Properties predicted by machine learning for possibly hypothetical materials:

With an ML model of a calculation of effective masses (r2SCAN on HSE06's structure, without spin-orbit coupling), we obtain for Zn4Te3Se in R3m a direction-averaged hole mass of 0.48 mₑ.
With ML-PBEsol+SOC, we obtain for BaRhIn in P2<sub>1</sub>/c an electron-phonon resistivity at 300 K of 93 uOhm cm.
With ML-HSE06 hybrid DFT, we obtain for NaHf<sub>3</sub>N<sub>4</sub> in Cmmm an estimated E<sub>g</sub> of 0.00 eV.
Calculations on In<sub>2</sub>HfO<sub>3</sub> in Pnma with ML-r2SCAN+rVV10 yield a m<sub>h</sub> of 0.97 mₑ.
Calculations on the VPt–CdSe(0001) interface with ML-r2SCAN with HSE06 band edges (remark: this method failed a lab check) yield an electron barrier height of -0.27 eV.
With ML-r2SCAN meta-GGA, we obtain for CsAsO<sub>4</sub> in I4<sub>1</sub>/a a modulus of rigidity of 7.5 GPa.
Calculations on a neutral Hf vacancy in HfAl7 in Fm-3m (Hf-rich) with ML-r2SCAN meta-GGA yield a ΔE<sub>f</sub> of 1.19 eV.
With ML-r2SCAN meta-GGA, we obtain for KGa<sub>5</sub>S<sub>8</sub> in C2/m (temperature: 300) a κ<sub>L</sub> (avg., isotopically pure, 300 K, r2SCAN-BTE) of 1.01 W/(m·K).